Output of a DFT surrogate for possibly hypothetical materials:

compound; symmetry; functional; remark; net magnetic moment μ [Bohr magnetons per atom]
Mo3Al2O12; Pbcn; ML-r²SCAN+U; -; 0.000
Ga2Mg2O5; P2_1/m; ML-r2SCAN; -; 0.000
BaSbO4B; P-1; ML-r2SCAN; -; 0.000
Cs3RbCr4O14; Cmc21; ML-r²SCAN+rVV10; -; 0.000
NaV14Si14Hg8Ru7; Pccm; ML-r2SCAN; -; 0.000
ThMg4N4; P2/m; ML-r2SCAN; -; 0.000
MoBi6Se12; P2_1; ML-r²SCANh; -; 0.000
HoSi3O; P-3m1; ML-r²SCAN+rVV10; 4f moments left out; 0.000
Ge2Sc8ZrPd8Sb9S2; I-4m2; ML-PBEsol; -; 0.000
Sm2Ge3N6; C2/m; ML-r2SCAN; 4f moments left out; 0.000
Cd3Zn2CaSi3Se12; I-4; ML-r²SCAN+rVV10; -; 0.000
Ag2O; Pmmn; ML-r²SCAN+rVV10; -; 0.000